Estimated by a model fitted to DFT

Formula & Symmetry & System & Functional & Remark & Result \\
\hline
beta-Si3N4 & - & tin–tin defect pair (Sn_Si–Sn_Si) & ML-hybrid DFT (HSE06) & - & binding energy Eb (positive = bound) for Sn_Si^{-2} + Sn_Si^{-2} ⇌ (Sn_Si–Sn_Si)^{-4} -1.24 eV \\
hexagonal BN & - & chromium interstitial migration, +1 charge state & surrogate hybrid DFT (HSE06) & - & migration barrier 0.36 eV \\
zircon-type HfSiO4 & - & sulfur–titanium defect pair (S_O–Ti_Si) & ML-hybrid DFT (HSE06) & - & binding energy Eb (positive = bound) for S_O^{0} + Ti_Si^{-1} ⇌ (S_O–Ti_Si)^{-1} 0.45 eV \\
β-Ga2O3 & - & iodine–indium defect pair (I_O–In_Ga) & surrogate hybrid DFT (HSE06) & - & binding energy Eb (positive = bound) for I_O^{+2} + In_Ga^{0} ⇌ (I_O–In_Ga)^{+2} -0.04 eV \\
zinc-blende SiC & - & beryllium–zinc defect pair (Be_Si–Zn_Si) & estimated hybrid DFT (HSE06) & - & binding energy Eb (positive = bound) for Be_Si^{-1} + Zn_Si^{-2} ⇌ (Be_Si–Zn_Si)^{-3} -0.62 eV \\
rutile GeO2 & - & V_O-mediated I_O diffusion, +1 charge state & estimated hybrid DFT (HSE06) & - & migration barrier 3.9 eV \\
wurtzite AlN & - & lithium atom occupying an aluminum lattice site paired with interstitial vanadium & surrogate hybrid DFT (HSE06) & - & binding energy Eb (positive = bound) for neutral defects 7.35 eV \\
polar orthorhombic HfO2 & - & palladium interstitial migration, +1 charge state & estimated hybrid DFT (HSE06) & - & migration barrier 1.74 eV \\
ZB InP & - & yttrium–nitrogen defect pair (Y_In–N_i) & ML-predicted hybrid DFT (HSE06) & - & binding energy Eb (positive = bound) for n-type limit, EF = Ec 0.4 eV \\
cubic BAs & #216 & aluminum–calcium defect pair (Al_B–Ca_B) & ML-predicted hybrid DFT (HSE06) & shallow levels aren't counted & (0/+1) CTL below the CBM 1.5 eV \\
bixbyite Sc2O3 & - & selenium interstitial migration, neutral & ML-predicted DFT (r2SCAN) & - & migration barrier 1.37 eV \\
zinc-blende Si0.5Ge0.5 & - & iodine–hydrogen defect pair (I_Ge–H_i), modeled as an ordered alloy & surrogate hybrid DFT (HSE06) & - & binding energy Eb (positive = bound) for neutral defects 1.87 eV \\
zinc-blende GaAs & #216 & niobium–fluorine defect pair (Nb_Ga–F_i) & ML-estimated hybrid DFT (HSE06) & - & binding energy Eb (positive = bound) for neutral defects 1.22 eV \\
anatase TiO2 & I41/amd & Si on O's site next to Sn on Ti's site & surrogate hybrid DFT (HSE06) & - & binding energy Eb (positive = bound) for neutral defects 0.31 eV \\
2H-WSe2 & #194 & indium–rhenium defect pair (In_W–Re_W) & ML-hybrid DFT (HSE06) & - & binding energy Eb (positive = bound) for n-type limit, EF = Ec 0.43 eV \\
rhombohedral LaAlO3 & #167 & hydrogen–nickel defect pair (H_i–Ni_i) & ML-hybrid DFT (HSE06) & shallow levels aren't counted & (+3/+4) CTL above the VBM 0.67 eV \\
cubic diamond (C) & - & chlorine–nitrogen defect pair (Cl_C–N_C) & surrogate hybrid DFT (HSE06) & shallow levels aren't counted & (-1/0) CTL above the VBM 4.46 eV \\
hexagonal La2O3 & - & V_O-mediated As_O diffusion, +3 charge state & surrogate DFT (r2SCAN) & - & migration barrier 1.74 eV \\
c-Si & - & nitrogen–sodium defect pair (N_Si–Na_i) & ML-hybrid DFT (HSE06) & - & binding energy Eb (positive = bound) for N_Si^{-1} + Na_i^{+1} ⇌ (N_Si–Na_i)^{0} 1.16 eV \\
In2O3 & Ia-3 & W migration by the vacancy mechanism, bixbyite, on In's site, paired with a vacancy of In, charge -2 & ML-estimated DFT (r2SCAN) & - & migration barrier 3.12 eV \\
2H-MoS2 & - & magnesium–tantalum defect pair (Mg_Mo–Ta_Mo) & ML-hybrid DFT (HSE06) & - & binding energy Eb (positive = bound) for Mg_Mo^{0} + Ta_Mo^{-1} + h⁺ ⇌ (Mg_Mo–Ta_Mo)^{0} 0.4 eV \\
2H-WS2 & P63/mmc & Al on W's site next to Mn on W's site & ML-hybrid DFT (HSE06) & - & binding energy Eb (positive = bound) for neutral defects 0.9 eV \\
zincite (ZnO) & - & carbon–nitrogen defect pair (C_O–N_O) & ML-hybrid DFT (HSE06) & - & binding energy Eb (positive = bound) for C_O^{+1} + N_O^{0} ⇌ (C_O–N_O)^{+1} 2.39 eV \\
GaSb-I & - & silicon–chlorine defect pair (Si_Sb–Cl_i) & estimated hybrid DFT (HSE06) & - & binding energy Eb (positive = bound) for p-type limit, EF = Ev 0.64 eV \\
wurtzite GaN & P63mc & Br on N's site next to Sn on Ga's site & ML-predicted hybrid DFT (HSE06) & - & binding energy Eb (positive = bound) for neutral defects 0.17 eV \\
Si2N2O & Cmc21 & Cr migration by the interstitial mechanism, orthorhombic, charge 0 & ML-predicted hybrid DFT (HSE06) & - & migration barrier 0.29 eV \\
zinc-blende AlAs & F-43m & Ca on Al's site next to interstitial Mn & surrogate hybrid DFT (HSE06) & shallow levels aren't counted & (-1/0) CTL above the VBM 1.91 eV \\
CoSi2 & Fm-3m & Ba migration by the vacancy mechanism, fluorite-type, on Co's site, paired with a vacancy of Co & estimated DFT (r2SCAN) & - & migration barrier 3.12 eV \\
MgO & #225 & zirconium–nitrogen defect pair (Zr_Mg–N_i) & ML-predicted hybrid DFT (HSE06) & - & binding energy Eb (positive = bound) for EF = Ev + Eg/2 1.81 eV \\
cubic Y2O3 & #206 & hafnium–zinc defect pair (Hf_Y–Zn_Y) & estimated hybrid DFT (HSE06) & shallow levels aren't counted & (-2/0) CTL above the VBM 5.17 eV \\
ZnTe & F-43m & Mo migration by the interstitial mechanism, zinc-blende, charge +2 & ML-DFT (r2SCAN) & - & migration barrier 1.03 eV \\
monoclinic ZrO2 & #14 & tantalum–iron defect pair (Ta_Zr–Fe_i) & ML-predicted hybrid DFT (HSE06) & shallow levels aren't counted & (0/+1) CTL above the VBM 4.47 eV \\